# Learned estimates of DFT results for materials that may not exist (not first-principles results)

| formula | space group | theory | remark | result |
|---|---|---|---|---|
| ZrNiAuZn | F-43m, No. 216 | ML-DFT-r2SCAN | - | ω<sub>p</sub> 5.08 eV |
| orthorhombic AuSn<sub>4</sub>(010) on top of rhombohedral Sr<sub>2</sub>NI(11-20), fit 2 | - | ML-r²SCAN+rVV10 | this method failed a lab check | work of separation 0.94 J/m^2 |
| Rb7Te4RhAu2 | P21/m | ML-r²SCAN+rVV10 | - | shear elastic modulus 7.7 GPa |
| amorphous Ge22Sn16Se37Ta25 | - | ML-r²SCAN+rVV10 | a learned potential made the glass | Young's modulus E 49.2 GPa |